Q: What does ML-HSE06 give for monoclinic As2 Ni2 O7 [C2/m, monoclinic]?
A: The high-frequency dielectric constant is 3.45.

Q: What does ML-r²SCAN with HSE06's shift give for amorphous Si0.6Sc0.4O1.8 (remark: a learned potential made the glass; this method failed a lab check)?
A: The estimated Tauc band gap is 6.08 eV.

Q: What does ML-r²SCAN give for VCrPt14 [P4/mmm]?
A: The estimated VBM–CBM gap is 0.00 eV.

Task: estimate the ML-r²SCAN+U result for monoclinic Fe1 Li4 Ru1 S6 [C2, monoclinic].
Answer: estimated VBM–CBM gap 0.36 eV

Task: estimate the ML-r²SCAN+rVV10 result for the (10-17) surface of rhombohedral Nb1 Sc2 [R-3m, rhombohedral].
Answer: surface energy γ 1.56 J/m2

Q: What does ML-r²SCAN give for amorphous Sb0.66Se0.17Te0.17 (remark: a learned potential made the glass)?
A: The zero-frequency dielectric constant is 41.8.

Q: What does ML-r²SCAN give for the Cr–La antisite pair in orthorhombic Cr1 La1 S3 [Pnma, orthorhombic] (charge: 0)?
A: The formation energy of a close antisite pair is 3.91 eV.

Q: What does ML-r²SCAN with HSE06 band edges give for Hg vacancy in HgB4O7 [Cmc21] (remark: further charges may be stable)?
A: The acceptor ionization energy (0/1-) is 1.01 eV.

Q: What does ML-r²SCAN with HSE06's shift give for amorphous Bi52Si37Hf11 oxide (remark: a learned potential made the glass; this method failed a lab check)?
A: The estimated Tauc band gap is 3.94 eV.

Q: What does ML-r²SCAN+U give for monoclinic Li1 Mn2 Na1 O12 Si4 [C2/m, monoclinic] (calculated at 300 K)?
A: The phonon thermal conductivity of the isotopically pure crystal is 4.8 W/(m K).

Q: What does ML-r²SCAN+rVV10 give for amorphous Ga52Zn35S13 oxide (remark: a learned potential made the glass)?
A: The Young's modulus is 89 GPa.

Task: estimate the ML-r²SCAN result for the (10-11) surface of trigonal Mg6 N1 Sc2 [P-31m, trigonal].
Answer: E_ads(H) from r2SCAN -0.64 eV

Q: What does ML-r²SCAN give for orthorhombic B2 Si1 W5 Zr2 [Cmmm, orthorhombic]?
A: The formation enthalpy is -0.42 eV/atom.

Q: What does ML-HSE06 give for orthorhombic Al4 Ca1 O8 Pb1 [Imm2, orthorhombic]?
A: The estimated VBM–CBM gap is 5.30 eV.

Task: estimate the ML-r²SCAN result for monoclinic Ga1 Mn3 Ni3 O14 Rb1 [C2, monoclinic].
Answer: formation enthalpy -1.55 eV/atom

Q: What does an ML model of a dielectric-dependent hybrid + spin-orbit coupling give for the β-Ga0.75Al1.25O3/β-Ga1.25Al0.75O3 heterojunction, strained to β-Al0.25Ga1.75O3 (010) (remark: this method failed a lab check)?
A: The band offset CBM(β-Al0.75Ga1.25O3) − CBM(β-Al1.25Ga0.75O3) is -0.53 eV.

Q: What does ML-DD-RSH-CAM with spin-orbit coupling give for AgCdVO4 [C2221]?
A: The estimated VBM–CBM gap is 4.41 eV.

Task: estimate the ML-r²SCAN result for amorphous Al0.43Fe0.42Zr0.1B0.05 (remark: a learned potential made the glass).
Answer: ΔE_f -0.10 eV/atom

Task: estimate the ML-r²SCAN with hybrid band edges result for amorphous In2O3 on monolayer MoSe2 (remark: a learned potential made the glass; this method failed a lab check).
Answer: electron barrier height -1.35 eV

Task: estimate the ML-r²SCAN result for Cu with Te in solid solution (650 K).
Answer: free energy of solute segregation to grain boundaries -0.94 eV

Q: What does ML-r²SCAN give for hexagonal Co13 Ge4 Sc3 Y3 [P6/mmm, hexagonal]?
A: The estimated VBM–CBM gap is 0.00 eV.

Q: What does ML-r²SCAN give for the (310) surface of tetragonal Ba1 Hf4 Mn1 Pb2 [I4/m, tetragonal]?
A: The surface energy γ is 0.98 J/m2.

Q: What does ML-r²SCAN give for the (011) surface of orthorhombic C1 Ge1 Sc3 [Cmcm, orthorhombic]?
A: The surface energy γ is 1.45 J/m2.

Task: estimate the ML-r²SCAN+rVV10 with HSE06 band edges result for a film of CrB(111) (Cmcm) on AlTaO4(010) (Pbcn) (remark: this method failed a lab check).
Answer: n-type Schottky barrier 1.15 eV

Q: What does ML-r²SCAN give for FeNb on an amorphous Al2O3 substrate (remark: a learned potential made the glass; this method failed a lab check)?
A: The effective metal work function is 3.85 eV.

Q: What does an ML model of a learned potential give for amorphous germanium aluminum oxynitride (Ge0.66Al0.34O0.973N0.571)?
A: The dens. is 3.69 g/cc.

Task: estimate the ML-r²SCAN+rVV10 result for monoclinic Cs1 K1 S2 Se1 Sn1 [C2/m, monoclinic].
Answer: effective hole mass 1.96 m_e

Q: What does ML-r²SCAN+rVV10 with HSE06 band edges give for Pd(111) bonded to α-silicon nitride-structured Si3N4(0001)?
A: The n-type Schottky barrier is 4.38 eV.

Q: What does ML-r²SCAN+rVV10 with HSE06 band edges give for the GaP(100) (F-43m)/Al2O3(01-12) (R-3c) heterojunction?
A: The band offset VBM(GaP) − VBM(Al2O3) is 3.61 eV.

Q: What does ML-r²SCAN+rVV10 with HSE06 band edges give for the Ag3PS4(110) (Pmn21)/CuInS2(110) (I-42d) heterojunction?
A: The band offset VBM(Ag3PS4) − VBM(CuInS2) is -0.51 eV.

Q: What does ML-r²SCAN give for amorphous Al36Si33Y31 oxide (remark: a learned potential made the glass)?
A: The formation energy E_f is -3.28 eV/atom.

Q: What does ML-r²SCAN+rVV10 give for CdAs2(100) (I4122)/Mo2C(101) (Pbcn) (remark: this method failed a lab check)?
A: The work of separation is 2.63 J/m2.